Rough figures, taken from calculations and perturbed at random

4H-SiC (P63mc), substitutional Cl on the C site next to one Al atom in place of a host Si atom / approximate HSE06 / thermodynamic charge transition level (+1/0) from the valence band: 2.38 eV
TaC, Ti_Ta–V_Ta pair, rock-salt / approximate r2SCAN (remark: The lowest form has the vacancy as far from the guest as the definition allows, so they may repel, and be kept together only by the definition) / kinetic barrier to long-range diffusion (in all three dimensions): 5.13 eV
argutite (GeO2), complex of F replacing an O atom and a H interstitial / approximate HSE06 / binding energy for all-neutral constituents: -0.34 eV
2H-MoS2 (P63/mmc), nearest-neighbour configuration of substitutional N on the S site and O at a site normally held by S / approximate HSE06 / binding energy (Fermi level at the conduction band's bottom): 0 eV